ML-r2SCAN+U and HSE06 gives Ca2MoZrO6 (P2_1/c) a static relative permittivity of 25.3. ML-HSE06 hybrid DFT predicts that Ti2ZrO6 (Pbcn) has a static relative permittivity of 54.0. ML-r2SCAN and r2SCAN+rVV10 predicts that Ba(AsF6)2 (P-1) has a static relative permittivity of 5.30. ML-r2SCAN and HSE06 gives Cu3(VO4)2 (P-1) a static relative permittivity of 9.5. ML-PBE0 predicts that MgY2O4 (Pnma) has a static relative permittivity of 16.3. ML-r2SCAN meta-GGA predicts that CaAg2S2 (P-3m1) has a static relative permittivity of 14.8. ML-r2SCAN meta-GGA predicts that PO2 (I4_1/a) has a static relative permittivity of 5.76. ML-r2SCAN+U and HSE06 predicts that MgPuF6 (C2/m) has a static relative permittivity of 6.48. ML-r2SCAN meta-GGA gives BaCaO2 (Pnma) a static relative permittivity of 18.1. ML-r2SCAN meta-GGA predicts that CaSr2Y6O12 (P-6) has a static relative permittivity of 23.8. ML-r2SCAN and r2SCAN+rVV10 predicts that CdZn3Se4 (P-4m2) has a static relative permittivity of 9.6. ML-r2SCAN and r2SCAN+rVV10 gives Sn2SeS3 (Cm) a static relative permittivity of 13.5. ML-r2SCAN0 gives NaHoCl4 (P4/nbm) a static relative permittivity of 7.9. ML-HSE06 hybrid DFT gives SrCa5Mo2O12 (R3) a static relative permittivity of 18.7. ML-r2SCAN meta-GGA gives Ca4Bi2O (P2_1/m) a static relative permittivity of 22.1. ML-r2SCAN meta-GGA predicts that CsAg3S2 (P4_122) has a static relative permittivity of 10.8. ML-r2SCAN+D4 predicts that CaAgAsO4 (I-4) has a static relative permittivity of 8.0. ML-r2SCAN meta-GGA predicts that B4Si3N8 (P3m1) has a static relative permittivity of 7.3. ML-r2SCAN meta-GGA gives Al3Tl3Si3Bi8O25 (Pmmm) a static relative permittivity of 30.6. ML-r2SCANh predicts that KNdSn3GeTe6 (P-4m2) has a static relative permittivity of 84. ML-r2SCAN meta-GGA predicts that CaPdO3 (Cmcm) has a static relative permittivity of 14.1. ML-r2SCAN and r2SCAN+rVV10 predicts that Ba2Se3 (I4_1md) has a static relative permittivity of 15.7. ML-r2SCAN+U and HSE06 gives RaZr2(P2O7)2 (C2/c) a static relative permittivity of 10.1. ML-r2SCAN+U and HSE06 gives ZnCo2(PO4)2 (P4_12_12) a static relative permittivity of 7.4. ML-r2SCAN0 predicts that Sc3Al2B3O12 (R-3) has a static relative permittivity of 11.0. ML-r2SCAN meta-GGA predicts that RbKAs2O6 (C2/c) has a static relative permittivity of 6.09. ML-r2SCAN meta-GGA gives C4H6O4Zn (P-4m2) a static relative permittivity of 3.91. ML-r2SCAN meta-GGA predicts that La2W3O12 (P-421m) has a static relative permittivity of 7.5. ML-r2SCAN and r2SCAN+rVV10 gives Rb2Y2PaS6 (C2/m) a static relative permittivity of 10.6. ML-r2SCAN+U and HSE06 predicts that Y8Al4CrRu3O24 (P21/m) has a static relative permittivity of 17.0. ML-PBEsol+U gives Hf2As2O7 (C2/m) a static relative permittivity of 13.2. ML-r2SCAN and HSE06 gives La3PdInS7 (P63) a static relative permittivity of 17.4.